Surrogate-model predictions for possibly hypothetical materials (not simulated directly).

| Crystal | Functional | Result |
|---|---|---|
| CaMg2As2(0001) [P-3m1] with a KAuO2(011) [Pmmm] overlayer | ML-r2SCAN+rVV10 with HSE06 band edges | Ev(KAuO2) - Ev(CaMg2As2) -2.2 eV |
| Ag2TeO4(011) [Fddd] with a BP(100) [F-43m] overlayer | ML-r2SCAN+rVV10 with HSE06 band edges | Ev(BP) - Ev(Ag2TeO4) 0.8 eV |
| AlInP2(112) [P-4m2] [zincblende (110)] with a HfSe2(0001) [P-3m1] overlayer | ML-r2SCAN+rVV10 with HSE06 band edges | Ev(HfSe2) - Ev(AlInP2) -0.1 eV |
| NaF(100) [Fm-3m] with a Rb2PtC2(10-10) [P-3m1] overlayer | ML-r2SCAN+rVV10 with HSE06 band edges | Ev(Rb2PtC2) - Ev(NaF) 5.9 eV |